Rough figures, taken from calculations and perturbed at random

Formula, Symmetry, Case, Method, Remark, Result
CdTe, F-43m, "Na migration by the vacancy mechanism, zinc-blende, on Cd's site, paired with a vacancy of Cd, charge -3", approximate r2SCAN, "The guest and the vacancy have formal charges of one sign, so they may repel, and be kept together only by the definition; In r2SCAN a form with the empty site further from the guest, or the host further rearranged, lies up to 0.2 eV below the lowest compact form", migration barrier (in all three dimensions) 0.38 eV
elemental silver, -, vacancy-assisted diffusion of substitutional vanadium on Ag sites, approximate r2SCAN, -, migration barrier (in all three dimensions) 1.04 eV
rhodium metal, -, interstitial H (Hᵢ) diffusion, approximate r2SCAN, -, migration barrier (in all three dimensions) 0.75 eV
4H-silicon carbide, No. 186, "vacancy-assisted diffusion of substitutional Sn on Si sites, neutral, unpaired electrons: 2", approximate r2SCAN, -, migration barrier (within the (0 0 1) plane) 5.45 eV